According to ML-r2SCAN+U, NiTi(PO4)2 (R3) (remark: without LO-TO splitting) has a highest phonon wavenumber at q = 0 (without LO–TO splitting) of 1193 1/cm.
According to ML-r2SCAN+D4, CTi₃ (P3̄m1) has a bulk modulus B_0 of 137 GPa.
According to ML-r2SCAN+rVV10, cubic BAs(110) covered by orthorhombic CaTiO₃(100) (remark: this method failed a lab check) has a W_sep of 1.55 J/m².
At the ML-r2SCAN with HSE06 band edges level, a Fe-for-Zn substitution (Fe(Zn)) in wurtzite-derived zinc titanium nitride (in the growth limit that most favours this defect) (remark: further charges may be stable) shows a formation energy ΔE_f with the Fermi level at the center of the bandgap of 0.69 eV.
At the ML-HSE06 + spin-orbit coupling level, the InₓAl₁₋ₓP (x = 0.625)/Si₁₋ₓGeₓ (x = 0.125) heterojunction grown on Ge(110) (remark: this method failed a lab check) shows a conduction band discontinuity ΔE_c (positive if higher in Si₀.₈₇₅Ge₀.₁₂₅) of -0.47 eV.
At the ML-DD-RSH-CAM level, O vacancy in Ta2MgO5 (Pbca) (remark: further charges may be stable) shows a (+/0) CTL above the VBM of 0.71 eV.
At the ML-HSE06 level, a Te-for-Sb substitution (Te(Sb)) in barium antimonate (P3̄1m) (remark: further charges may be stable) shows a (0/-) CTL above the VBM of 4.08 eV.
At the ML-r2SCAN+rVV10 level, P-6m2 MoP(10-10) on P21/c LaVO4(001) (remark: this method failed a lab check) shows a W_sep of 0.61 J/m².
According to ML-RPBE, the (10-11) surface of La2SN (P63/mmc) has an energy of oxygen adsorption with the revised Perdew–Burke–Ernzerhof (RPBE) functional of -2.67 eV.
According to ML-r2SCAN+rVV10, non-crystalline tantalum zirconium silicon oxide (Ta₀.₆₅Zr₀.₁₈Si₀.₁₇O₂.₃₂₅) (remark: a learned potential made the glass) has a volumetric mass density of 6.34 g/cm3.
At the ML-r2SCAN level, Co₈Sb (I4/mmm) shows a shear modulus of 79 GPa.
At the ML-HSE06 level, fergusonite erbium niobate shows an E_f of -3.34 eV/atom.
At the ML-r2SCAN+rVV10 level, amorphous Al63Fe37 oxide (remark: a learned potential made the glass) shows a ΔE_form of -2.84 eV/atom.
According to ML-r2SCAN+U and HSE06, Cr₂O₆U (P3̄1m) has a static dielectric constant of 15.7.
At the ML-r2SCAN level, GeInO₃ (P1) shows an electron band mass of 0.57 m_0.
At the ML-r2SCAN+U+rVV10 level, CaCeCu₂O₄ (C2/m) shows a bulk modulus B_0 of 98 GPa.
According to ML-r2SCAN, Tl in Ni at 900 K has a grain boundary segregation free energy of -0.96 eV.
According to ML-r2SCAN, the (321) surface of AgGa7Si8O28 (P1) has an ionization energy of 7.54 eV.
According to ML-r2SCAN, Au₂Bi₂In (P4̄3m) has a shear modulus of 13.6 GPa.
According to ML-r2SCAN, Ti₃Pd₅/Ga₂AsSb(001) has a γ_int of 0.26 J/m².
According to ML-r2SCAN+rVV10, Mg₂ScZn₉ (Im3̄m) has an estimated bandgap energy of 0.00 eV.
At the ML-HSE06 level, PTO (Pbam) shows a static dielectric constant of 162.
According to ML-r2SCAN+rVV10, a film of Al₃Sc(111) on Zr-terminated SrZrO₃(010) (remark: this method failed a lab check) has a W_sep of 1.24 J/m².
At the ML-r2SCAN+U level, Al₂O₉OsSr₃ (P3̄m1) shows an E_f of -2.83 eV/atom.